However they are worded, all statements below give machine-learned estimates of the named method's results, not calculations or measurements. Some random noise has been added.

With exchange and correlation described by ML-estimated r2SCAN, the relaxed work of separation (impurity left on the energetically preferred surface) for W(110) bonded to B-ended aluminium diboride-type ScB2(11-21) with F at a coverage of 1/3 ML in between (remark: not checked against measurements) is 2.15 J/m2.
Using ML-estimated HSE06, we find that the binding energy (separated minus paired, all defects neutral) for the Mo interstitial and a single Sb atom replacing Si in adjacent positions in the Si (Fd-3m) lattice is 0.0 eV.
The predicted cumulative binding energy for a dopant-vacancy complex of composition B2NV in Ge (Fd-3m) (remark: all defects neutral), using ML-estimated HSE06, is 1.74 eV.
ML-estimated HSE06 puts the complex binding energy (sum of the two neutral formation energies minus that of the neutral pair) for a defect pair in germanium with an extra Na atom between lattice sites next to an interstitial Cu atom at about 0.9 eV.
ML-estimated HSE06 binding energy (cost of moving the two defects far apart, all species neutral) for the first-neighbour pair formed by interstitial Nb and the S-on-Te substitution in zinc-blende ZnTe: 0.54 eV.
The impurity-modified work of separation that ML-estimated r2SCAN+rVV10 assigns to Hf(0001) in contact with FeSi-type CoSi(001) across an interface containing 6.3 F atoms per square nanometre (remark: this method has passed no lab check, and failed one on pairs that react) is 2.20 J/m².
